# ML estimates for real and hypothetical materials

[an ML model of the study of a defect (r²SCAN+rVV10, against HSE06's band edges)] LiZn2AlS4 in Pc, P on S's site (remark: further charges may be stable): defect formation energy for a midgap Fermi level, minimized over the allowed atomic chemical potentials = 0.95 eV
[ML-HSE] TiGe2O4 in P42/mbc, no. 135, (1 1 0) surface plane, from the bulk band edges: ionization energy = 5.33 eV
[ML-r²SCAN+rVV10] K6Si4SeF26 in P4, (101) surface: E_surf = 0.29 J/m^2
[ML-r²SCAN+D3] a-Ga0.05Ge0.13Sb0.14Se0.68 (remark: a learned potential made the glass): formation energy per atom (ΔEf) = -0.20 eV per atom
[ML-r²SCAN with HSE06 band edges] Mo3Ge contact on c-BN (001) (remark: this method failed a lab check): φBn = 3.41 eV
[ML-r²SCAN+U] MgZr2ScAlNiO9 in P-1: mh = 6.4 m0
[ML-r²SCAN] amorphous As54Sb16Ba30 (remark: a learned potential made the glass): total dielectric constant (electronic + ionic) = 20.6
[ML-r²SCAN+rVV10] P63/mmc Cd(10-10) on F-43m GaSb(110) (remark: this method failed a lab check): interface separation energy = 0.78 J/m^2